Estimated by a model fitted to DFT

Q: What does ML-predicted HSE06 give for the nearest-neighbour pair of the W-on-Sn substitution and substitutional Ca on the Sn site in rutile SnO2?
A: The binding energy of the pair in charge state 0 is 2.23 eV.

Task: estimate the ML-estimated HSE06 result for an interstitial O atom adjacent to S on the F sublattice in fluorite CaF2.
Answer: defect-pair binding energy for S_F(+3) + O_i(0) → S_F–O_i(+3) 2.45 eV

Q: What does ML-predicted HSE06 give for a nearest-neighbor pair of tungsten replacing an indium atom and sodium replacing an indium atom in InGaZnO4 (space group P2/m) (an ordered alloy)?
A: The binding energy (attraction positive) for Na_In(-1) + W_In(+3) → Na_In–W_In(+2) is 1.49 eV.

Q: What does ML-estimated HSE06 give for the Nb_In substitutional defect with Fe occupying one In site as its nearest neighbour in bixbyite In2O3 (space group Ia-3)?
A: The stabilization energy of the pair in Fe_In(-1) + Nb_In(+2) → Fe_In–Nb_In(+1) is 1.01 eV.

Task: estimate the ML-estimated HSE06 result for P on the N sublattice as a nearest neighbour of Ca substituting for Al in wurtzite AlN (space group P63mc).
Answer: equilibrium binding energy at mid-gap -0.34 eV

Task: estimate the estimated HSE06 result for S on C's site next to interstitial vanadium (V, which isn't a vacancy) in C (space group Fd-3m).
Answer: pairing energy (energy released on pairing) for (S<sub>C</sub>-vanadium<sub>i</sub>)[+4] from S<sub>C</sub>[+2] + vanadium<sub>i</sub>[+2] -3.09 eV

Q: What does ML-predicted HSE06 give for a complex of Sc replacing a Ge atom and a N interstitial in rutile GeO2 (space group P42/mnm)?
A: The energy released by the reaction Sc_Ge(-1) + N_i(+1) → Sc_Ge–N_i(0) is 0.96 eV.

Q: What does ML-predicted HSE06 give for a complex of an extra Zn atom between lattice sites and a single La atom replacing Zn at nearest-neighbour separation in wurtzite ZnO?
A: The neutral binding energy is -0.3 eV.

Q: What does ML-HSE06 give for a nearest-neighbor pair of interstitial iron and a lanthanum atom occupying a gallium site in zinc-blende GaAs?
A: The binding energy of the complex formed via La_Ga(0) + Fe_i(0) → La_Ga–Fe_i(0) is 0.17 eV.

Task: estimate the ML-predicted HSE06 result for N on S's site next to a vacancy of S in bulk 2H-MoS2.
Answer: binding energy when E_F lies at the valence band's top 0.76 eV

Q: What does estimated HSE06 give for F on Si's site next to interstitial O in 4H-SiC?
A: The binding energy when E_F lies at the valence band's top is 2.08 eV.

Q: What does surrogate HSE06 give for Na on the Al sublattice and Ti substituting for Al on neighbouring sites in α-Al2O3 (space group R-3c)?
A: The energy lowering upon pairing, Na_Al(-2) + Ti_Al(-1) → Na_Al–Ti_Al(-3) is -0.83 eV.

Q: What does estimated HSE06 give for Te on O's site next to interstitial F in wurtzite BeO (space group P63mc)?
A: The neutral complex dissociation energy is 2.18 eV.

Task: estimate the estimated HSE06 result for Zr on Si's site next to interstitial C in alpha-quartz SiO2.
Answer: binding energy (positive if they attract) (Fermi level at the valence band's top) 0.71 eV

Q: What does ML-HSE06 give for the As_O-Ge_Ga complex in β-Ga2O3 (space group C2/m)?
A: The neutral complex dissociation energy is 2.32 eV.

Task: estimate the estimated HSE06 result for a nearest-neighbor pair of a Cr atom at an interstitial site and Si in place of one Ga atom in zinc-blende GaP (space group F-43m).
Answer: equilibrium binding energy at mid-gap -0.04 eV

Q: What does ML-estimated HSE06 give for a P_O substitution paired with tantalum substituting for hafnium in monoclinic HfO2?
A: The charge-conserving binding energy for P_O(+7) + Ta_Hf(+1) → P_O–Ta_Hf(+8) is -1.36 eV.

Q: What does surrogate HSE06 give for hafnium replacing a germanium atom beside bismuth substituting for germanium in diamond-cubic Ge?
A: The binding energy in the neutral charge state is 0.11 eV.

Task: estimate the estimated HSE06 result for Sb on Ga's site next to Ti on Ga's site in wurtzite GaN.
Answer: binding energy when E_F lies at mid-gap -0.84 eV

Task: estimate the ML-HSE06 result for a nearest-neighbor pair of a Sc_Si substitution and a Na atom occupying a Si site in β-Si3N4.
Answer: binding energy of the -3 complex -0.66 eV

Q: What does ML-estimated HSE06 give for a nearest-neighbor pair of a H interstitial and Te in place of one O atom in HfZrO4 (space group Pc) (an ordered alloy)?
A: The reaction energy gain for Te_O(+4) + H_i(+1) → Te_O–H_i(+5) is -0.2 eV.

Q: What does ML-predicted HSE06 give for the Ba_Si-Cu_i complex in ZrSiO4 (space group I41/amd)?
A: The binding energy (Fermi level at the valence band's top) is -0.96 eV.

Task: estimate the ML-estimated HSE06 result for the complex formed by a cobalt interstitial defect and a vanadium interstitial defect in CuAu-I ordered In0.5Ga0.5As (space group P-4m2) (chemically ordered alloy).
Answer: complex binding energy ((Co_i–vanadium_i)^{••} from Co_i^{•} + vanadium_i^{•}, energy released on pairing) 0.05 eV

Task: estimate the ML-predicted HSE06 result for a nearest-neighbor pair of a Zr_W substitution and an aluminum atom occupying a tungsten site in tungstenite (WS2) (space group P63/mmc).
Answer: binding energy of the -1 complex 0.23 eV